PbSn₀.₇₅Hf₀.₂₅O₃/K₀.₅Ag₀.₅Nb₀.₇₅Sb₀.₂₅O₃, strained to KTaO₃ (001) / an ML model of a dielectric-dependent hybrid with spin–orbit coupling (remark: this method failed a lab check) / hole barrier from the first layer into the second: 0.5 eV